Output of a DFT surrogate for known or invented materials (not first-principles results)

ML-r2SCAN gives Ga3InAl2N6 [#122] a vibrational free energy (298 K) of 63 meV/atom.
ML-r2SCAN predicts that Pt6Ni26Ge30BSb [#6] has a daylight through a 10 nm film of 21.1 %.
ML-r2SCAN predicts that Nb3Sc6PS2 [#12] has a states at the Fermi level of 0.673 per eV per atom.
ML-r2SCAN+rVV10 predicts that amorphous As24Se58S18 (remark: a learned potential made the glass) has a mean bond length of 2.359 Å.
ML-r2SCAN+U gives NiFe4V4Ba3O20 [#62] a largest spin moment within a sphere of 3.95 μB.
ML-r2SCAN predicts that MnPd2Ag [P4/mmm] has an elastic constant (C66) of 60.0 GPa.
ML-r2SCAN+rVV10 with HSE06 band edges predicts that P63mc CdS(10-10) on Imma SiB3(110) has a conduction offset (film less substrate) of -0.77 eV.
ML-r2SCAN+U shifted to the HSE06 gap predicts that PdOBa [#12] has a direct absorption at 589 nm of 5.8 per μm.
ML-r2SCAN predicts that Cu16Ni47Na [#139] has an interband ε2 (2 eV) of 17.4.
ML-r2SCAN shifted to the HSE06 gap gives AlPrO3 [#62] (remark: 4f levels left out) an estimated onset above band gap of 0.604 eV.
ML-r2SCAN+rVV10 predicts that Sn38Al10K8Te2C [#2] has a density of 4.86 g/cm³.
ML-r2SCAN gives HfMgHo2O6 [#14] a density of 8.67 g/cm³.
ML-r2SCAN predicts that Ca5Ta [#65] has a resistivity times mean free path along best axis of 23.7 ×10⁻¹⁶ Ω m².
ML-r2SCAN and HSE06 gives CuPbSF [#129] a reflectance below the gap of 0.208.
ML-r2SCAN+rVV10 gives Sr2AsP3Pd2O14 [#148] a density of 4.84 g/cm³.
ML-r2SCAN+rVV10 predicts that Mg2CaN2 [#164] has a distance to the next conduction band of 1.88 eV.